Sc2NbRuO6 (space group R3) by ML-DFT (r2SCAN) -> averaged LO-phonon energy ELO 70.6 meV